All results below come from a machine-learned surrogate that estimates what the named method would give; none is a calculation or measurement. Some random noise has been added.

The table lists the ML-predicted r2SCAN+rVV10 relaxed separation energy per unit area for the Au (001)/Y2SiO5 (-111) (X2 oxyorthosilicate structure) stack with 0.64 ML of chlorine between the layers (remark: this method failed a lab check: a work of adhesion's change between two substrates) as 1.1 J/m2.
The relaxed work of separation that ML-predicted DFT (r2SCAN) assigns to Ag (001)/Ga2O3 (100) (β-gallia structure) with 1/4 ML of oxygen between film and substrate (remark: not checked against measurements) is 0.5 J/m2.
ML-predicted r2SCAN+rVV10 predicts the relaxed film-substrate work of separation for the TiN (001)/B-terminated MgB2 (0001) (aluminium diboride structure) stack with a sheet density of 9.2e14 oxygen atoms per cm² between the layers (remark: this method has passed no lab check, and failed one on pairs that react) to be 1.49 J/m2.
Within the ML-predicted hybrid DFT (HSE06) approximation, the E$_{b}$ (neutral pair from neutral constituents, isolated defects minus complex) for a pair made of Na on a lattice site and H in an interstitial position in Si (elemental silicon) takes the value about 2.5 eV.
With ML-predicted hybrid DFT (HSE06), the trap binding energy (last interstitial only, all species neutral, positive if trapped) for the tantalum interstitial trapped by a vacancy decorated with two Ge on adjacent substitutional sites in Si-I is 3.2 eV.
In the ML-predicted hybrid DFT (HSE06) description of the Co_i-Zr_i complex in zinc-blende Si0.5Ge0.5 (ordered alloy structure), the E_bind (neutral defects, positive if bound) is 1.6 eV.
ML-predicted r2SCAN+rVV10 | a film of Co (0001) on TaN-terminated Ta2N (-12-11) (ε-Fe2N structure) with chlorine at 0.58 monolayer coverage at the interface (remark: this method has passed no lab check, and failed one on pairs that react) | work of adhesion (energy per area to part the interface into relaxed surfaces, leaving the impurity where the energy is lower) | about 0.87 J/m2
Estimated binding energy (positive if they attract) (between neutral defects) for a defect pair of Fe on a lattice site and N at an interstitial site in Si (ML-predicted hybrid DFT (HSE06)): about 1.6 eV.
In this work, the segregation energy (minimum dopant energy over interface sites minus its energy within the semiconductor) for the gallium-on-Ge substitution at the plane of contact between Rh2Ge and Ge (111) (remark: an idealized interface) at the ML-predicted DFT (r2SCAN) level is about -0.4 eV.
The ML-predicted hybrid DFT (HSE06) functional places the interstitial binding energy (relative to the existing neutral cluster and a distant neutral interstitial, positive if bound) for Ge (germanium) containing a single molybdenum interstitial attached to a monovacancy with three As substituted in its first shell at 2.9 eV.
For the vacancy–Mn complex (Vac_Mg–Mnᵢ) in B1 magnesium monoxide, we find the ML-predicted hybrid DFT (HSE06) complex binding energy (positive if bound) for neutral defects to be about 10.3 eV.
